compound	symmetry	case	theory	E_f [eV]
In2ZnCuNaTe5	P212121	neutral Va_{Te}, Te-rich	ML-r²SCAN	1.86
GdNaSe2	R-3m	neutral Va_{Na}, Na-rich	ML-r2SCAN+rVV10	3.64
BiSr2O4	Pbam	neutral Va_{Bi}, Bi-rich	ML-r²SCAN	4.42
Au5LiGe2	Pbam	neutral Va_{Ge}, Ge-rich	ML-r²SCAN	-0.02
PbSe	Fm-3m	neutral Va_{Se}, Se-rich	ML-r2SCAN+rVV10	2.61
Sr3Y2P4O16	P21/c	neutral Va_{O}, O-rich	ML-HSE06	4.72
Sn2Rh4Ni2B	I4/mmm	neutral Va_{Sn}, Sn-rich	ML-r²SCAN	3.33
OTi2N3	Immm	neutral Va_{N}, N-rich	ML-r²SCAN	-0.76
Ni2PdBa	P63/mmc	neutral Va_{Pd}, Pd-rich	ML-r²SCAN	1.17
SnCu3Te4	P-4m2	neutral Va_{Te}, Te-rich	ML-r2SCAN+rVV10	1.53
FeNiP8	P-31c	neutral Fe vacancy, Fe-rich	ML-r²SCAN	3.50
InPdLa	P-62m	neutral Va_{Pd}, Pd-rich	ML-r²SCAN	1.79
MgTiVN3	P63mc	neutral Ti vacancy, Ti-rich	ML-r²SCAN	5.23
Zn2Pt3Sc	Cmmm	neutral Va_{Pt}, Pt-rich	ML-r²SCAN	1.89
Be2AsN3	Cmc21	neutral Va_{Be}, Be-rich	ML-r²SCAN	6.77
GaNb2C	P63/mmc	neutral Va_{Nb}, Nb-rich	ML-r²SCAN	3.49
PaInCoS3	Cmcm	neutral Va_{Co}, Co-rich	ML-r²SCAN	0.19
TiCu2O4	Cm	neutral Va_{O}, O-rich	ML-r²SCAN	2.23
Zn	P4132	neutral Zn vacancy, Zn-rich	ML-r²SCAN	0.32
PbCu7	Fm-3m	neutral Va_{Cu}, Cu-rich	ML-r²SCAN	0.12
ordered Hf0.5Zr0.5O2	I41/a	neutral Va_{O}, O-rich	ML-r²SCAN	6.49
Li4ZrO4	R-3c	neutral Zr vacancy, Zr-rich	ML-r²SCAN	14.93
IrGe	Pnma	neutral Va_{Ge}, Ge-rich	ML-r²SCAN	2.75
YNi2Ge2	I4/mmm	neutral Y vacancy, Y-rich	ML-r²SCAN	4.35